Estimates, from a fitted model

# ML-estimated low-frequency dielectric constant; ML-estimated high-frequency dielectric constant; ML-estimated linear coefficient of thermal expansion [10⁻⁶ K⁻¹]
SrSi2(ScO4)2, 11 3.22 6.8
Mn0.9Zn0.1HO2, 13 4.75 11.1
Eu2SiO5 (space group P21/c), 12 3.67 7.7
Sn0.4Si0.6, 15 14.4 4.5
Hf4Rb5F21, 6.7 2.04 23.3
SrPd2PbO6, 16 8.0 10.2
Cu2Al2MnO6, 10 4.21 6.2
MnBiS3, 36 10.7 12.7
LiTmO3, 15 3.75 15.6
MgZrO3, 17 3.85 8.3
S0.92O0.08N, 5.0 3.94 36.8
Fe4As1.96P0.04O11, 14 4.61 8.0
V2Nb2Ba5O15, 16 3.88 11.6
Ba0.1Cd0.9F2 (space group Fm-3m), 9 2.38 18.8
Mg1.96In0.04Si, 21 14.0 13.2
TaHfEuO6 (space group Pnma), 26 4.37 5.7
MoWCdO6, 21 5.3 7.1
Bi0.2Gd0.8VO4 (space group I41/amd), 14 4.29 4.9
Ba0.58Sr0.42TiO3, 624 5.4 10.0
IEu3O4, 14 5.01 12.6
Ti2Y2SiO9, 22 4.26 7.4
MgZrTa1.8As0.2S8, 36 8.9 11.3
Bi2(CO3)3, 14 3.77 18.1
LiNbCuO4, 17 4.73 11.2